Crystal; Theory; Remark; VBO (first layer − the second layer) [eV]
Ag0.5K0.5NbO3–LaIn0.25Al0.75O3 heterointerface, strained to NaTaO3 (001); an ML model of a dielectric-dependent hybrid + SOC; this method failed a lab check; 0.65
β-Ga0.75Al1.25O3–β-Ga1.5Al0.5O3 heterointerface, strained to β-AlGaO3 (010); an ML model of a dielectric-dependent hybrid + SOC; this method failed a lab check; -0.15
PbTi0.5Sn0.5O3–AgNbO3 heterointerface, strained to KTaO3 (001); an ML model of a dielectric-dependent hybrid + SOC; this method failed a lab check; 0.00
β-In0.5Al0.5GaO3–β-Al0.25In0.25Ga1.5O3 heterointerface, strained to β-Al0.75In0.5Ga0.75O3 (010); an ML model of a dielectric-dependent hybrid + SOC; this method failed a lab check; 0.15
KNbO3–SrZrO3 heterointerface, strained to K0.5Na0.5NbO3 (001); an ML model of a dielectric-dependent hybrid + SOC; this method failed a lab check; 0.38
PbZr0.75Sn0.25O3/LaScS3 on NdScO3(001); an ML model of a dielectric-dependent hybrid + SOC; this method failed a lab check; 0.64
Bi0.5La0.5InO3–AgTaO3 heterointerface, strained to KTa0.75Sb0.25O3 (001); an ML model of a dielectric-dependent hybrid + SOC; this method failed a lab check; 0.18
Ba0.5Pb0.5TiO3/LaGa0.5Sc0.5O3 on Ba0.5Sr0.5Sn0.25Ge0.75O3(001); an ML model of a dielectric-dependent hybrid + SOC; this method failed a lab check; 0.94
Y0.5La0.5ScO3–K0.5Na0.5Ta0.75Nb0.25O3 heterointerface, strained to KTaO3 (001); an ML model of a dielectric-dependent hybrid + SOC; this method failed a lab check; -0.02
LaSc0.25Al0.75O3–PbTiO3 heterointerface, strained to AgNbO3 (001); an ML model of a dielectric-dependent hybrid + SOC; this method failed a lab check; -1.12
β-Al0.75In0.5Ga0.75O3–β-Ga1.5Al0.5O3 heterointerface, strained to β-Al1.25In0.5Ga0.25O3 (−201); an ML model of a dielectric-dependent hybrid + SOC; this method failed a lab check; 0.25
LaYO3/BaSn0.5Ge0.5O3 on PbHf0.25Sn0.75O3(001); an ML model of a dielectric-dependent hybrid + SOC; this method failed a lab check; 0.09